Task: estimate the ML-r²SCAN with HSE06 band edges result for As<sub>Se</sub> in Y<sub>2</sub>Co<sub>2</sub>Se<sub>5</sub> in Imm2, no. 44 (under the most favorable growth conditions for the defect) (remark: further charges may be stable).
Answer: E<sub>form</sub> (E<sub>F</sub> at midgap) 1.23 eV

Task: estimate the ML-r²SCAN+rVV10 with HSE06 band edges result for S<sub>Se</sub> in lithium indium selenide in Pna2<sub>1</sub>, no. 33 (under the most favorable growth conditions for the defect) (remark: further charges may be stable).
Answer: E<sub>form</sub> (E<sub>F</sub> at midgap) 0.10 eV

Q: What does ML-r²SCAN+rVV10 with HSE06 band edges give for interstitial H in Mg3Sc2Al8Te8S10 in R-3m (in the growth that favours it most) (remark: further charges may be stable)?
A: The E<sub>form</sub> (E<sub>F</sub> at midgap) is 1.32 eV.

Q: What does an ML model of the study of a defect (r²SCAN, against HSE06's band edges) give for Co<sub>i</sub> in B<sub>14</sub>Sb<sub>12</sub>AsP in P2/c, no. 13 (remark: further charges may be stable)?
A: The E<sub>f</sub>(defect) at E<sub>F</sub> = (E<sub>V</sub> + E<sub>C</sub>)/2 for the most favorable chemical potentials is 2.80 eV.

Q: What does an ML model of the study of a defect (r²SCAN, against HSE06's band edges) give for H<sub>i</sub> in indium monosulfide in I4/mmm, no. 139 (remark: further charges may be stable)?
A: The E<sub>f</sub>(defect) at E<sub>F</sub> = (E<sub>V</sub> + E<sub>C</sub>)/2 for the most favorable chemical potentials is 1.33 eV.

Q: What does ML-r²SCAN with HSE06 band edges give for V<sub>S</sub> in Na<sub>2</sub>Al<sub>2</sub>SeS<sub>3</sub> in C2, no. 5 (under the most favorable growth conditions for the defect) (remark: further charges may be stable)?
A: The E<sub>form</sub> (E<sub>F</sub> at midgap) is 1.35 eV.

Q: What does ML-r²SCAN with HSE06 band edges give for Li<sub>Mg</sub> in MgGa<sub>2</sub>SiN<sub>4</sub> in I-42m, no. 121 (under the most favorable growth conditions for the defect) (remark: further charges may be stable)?
A: The E<sub>form</sub> (E<sub>F</sub> at midgap) is 1.03 eV.

Task: estimate the ML-r²SCAN with HSE06 band edges result for Be<sub>B</sub> in aluminum metaborate in Ibam, no. 72 (under the most favorable growth conditions for the defect) (remark: further charges may be stable).
Answer: E<sub>form</sub> (E<sub>F</sub> at midgap) 0.05 eV